A fitted model's guesses for known or invented materials (not first-principles results)

compound  theory  remark  result
KN3(100)/ThN(111) interface  ML-r2SCAN+rVV10  this method failed a lab check  ideal work of separation 1.46 J m-2
Ge(100) with a ZrSiO4(110) overlayer  ML-r2SCAN+rVV10 with HSE06 band edges  -  valence band offset of the film with respect to the substrate -4.81 eV